The (100) surface of Ba3Sc2O5F2 [I4/mmm] (from the bulk band edges) was studied in ML-r2SCAN, where its valence band maximum below the vacuum level equals 4.2 eV.